# A fitted model's guesses (not calculations)

In(101) on Ti2N(111) (anti-rutile structure)
functional: ML-r²SCAN+rVV10
remark: this method failed a lab check
work of separation: 1.8 J/m²

YTaO4(010) covered by Sn(100)
functional: ML-r²SCAN+rVV10
remark: this method failed a lab check
work of separation: 0.4 J/m²

CuPd(110) on BeO(11−20) (wurtzite structure)
functional: ML-r²SCAN+rVV10
remark: this method failed a lab check
work of separation: 0.9 J/m²

SrO(110) covered by Al(111)
functional: ML-r²SCAN+rVV10
remark: this method failed a lab check
work of separation: 1.5 J/m²